Estimates from a network trained on simulations for possibly hypothetical materials (not simulated directly):

We ran ML-r²SCAN+rVV10 on Ge(110) on top of Sr₄As₂O(001) (remark: this method failed a lab check) and found that its work of separation is 0.86 J/m^2. When In₂O₃(100) on top of RbAlF₄(001), coincidence cell 2 is calculated with ML-r²SCAN+rVV10 (remark: this method failed a lab check), the work of separation is 0.67 J/m^2. We ran ML-r²SCAN+rVV10 on C2/m SrBi2O4(100) on Fd-3m Si(100) (remark: this method failed a lab check) and found that its work of separation is 0.83 J/m^2. We ran ML-r²SCAN+rVV10 on I-4 Zr3Te(110) on P6/mmm YB2(10-11) (remark: this method failed a lab check) and found that its work of separation is 3.11 J/m^2. When AlSb(111)B on top of InP(110) is calculated with ML-r²SCAN+rVV10 (remark: this method failed a lab check), the work of separation is 1.12 J/m^2. We ran ML-r²SCAN+rVV10 on KCl(110) on top of SrHg(100) (remark: this method failed a lab check) and found that its work of separation is 0.50 J/m^2. When GeSb₂Te₄(0001) on top of BaSnO₃(110), coincidence cell 2 is calculated with ML-r²SCAN+rVV10 (remark: this method failed a lab check), the work of separation is 0.38 J/m^2. We ran ML-r²SCAN+rVV10 on InBi(001) on top of Na₂Te(111) (remark: this method failed a lab check) and found that its work of separation is 0.25 J/m^2. We ran ML-r²SCAN+rVV10 on Fm-3m LuS(100) on P4/nmm ZrSiSe(001) (remark: this method failed a lab check) and found that its work of separation is 1.12 J/m^2. We ran ML-r²SCAN+rVV10 on SrCaGe(100) on top of Pt(111) (remark: this method failed a lab check) and found that its work of separation is 2.60 J/m^2. When AlInP₂(112) [zincblende (110)] on top of CaTiO₃(100) is calculated with ML-r²SCAN+rVV10 (remark: this method failed a lab check), the work of separation is 1.38 J/m^2. When KZnF₃(110) on top of monoclinic Ga₂O₃(100) is calculated with ML-r²SCAN+rVV10 (remark: this method failed a lab check), the work of separation is 0.62 J/m^2. When AlAs(100) on top of Rh₂O₃(100) is calculated with ML-r²SCAN+rVV10 (remark: this method failed a lab check), the work of separation is 2.88 J/m^2. When P-3m1 PtS2(0001) on P63mc BeO(10-10) is calculated with ML-r²SCAN+rVV10 (remark: this method failed a lab check), the work of separation is 0.36 J/m^2. When KZnF₃(110) on top of SrO₂(001) is calculated with ML-r²SCAN+rVV10 (remark: this method failed a lab check), the work of separation is 0.44 J/m^2. We ran ML-r²SCAN+rVV10 on Pm-3n V3Sn(111) on Pnma GdScO3(100) (remark: this method failed a lab check) and found that its work of separation is 2.45 J/m^2. We ran ML-r²SCAN+rVV10 on Pm-3m ThTe(110) on P63/mmc Al5C3N(0001) (remark: this method failed a lab check) and found that its work of separation is 0.96 J/m^2. When I4/mmm TiAl3(001) on P-3m1 TiS2(0001) is calculated with ML-r²SCAN+rVV10 (remark: this method failed a lab check), the work of separation is 1.96 J/m^2. We ran ML-r²SCAN+rVV10 on SiO₂(101) [P4₁2₁2] on top of hexagonal MoTe₂(0001) (remark: this method failed a lab check) and found that its work of separation is 0.50 J/m^2. When Cu₃Al(001) on top of SrCaSi(100) is calculated with ML-r²SCAN+rVV10 (remark: this method failed a lab check), the work of separation is 1.40 J/m^2. We ran ML-r²SCAN+rVV10 on Bi₂O₂Se(112) on top of SrTiO₃(100) (remark: this method failed a lab check) and found that its work of separation is 1.10 J/m^2. When Pd₄S(110) on top of MgO₂H₂(0001) is calculated with ML-r²SCAN+rVV10 (remark: this method failed a lab check), the work of separation is 0.68 J/m^2. We ran ML-r²SCAN+rVV10 on SiGe(110) on top of SnO₂(100) (remark: this method failed a lab check) and found that its work of separation is 2.19 J/m^2. When SiC(110) [F-43m] on top of Ca₅P₃O₁₂F(11-20) is calculated with ML-r²SCAN+rVV10 (remark: this method failed a lab check), the work of separation is 1.19 J/m^2.